Machine-learning estimates, not calculations

Ni2Si(001) on top of Fe2B(001)
functional: ML-r2SCAN+rVV10
ideal work of separation (W_sep): 4.29 J/m²

Im-3m V(110) on Pnma Ba3GeO(010)
functional: ML-r2SCAN+rVV10
remark: this method failed a lab check: work of separation
ideal work of separation (W_sep): 1.51 J/m²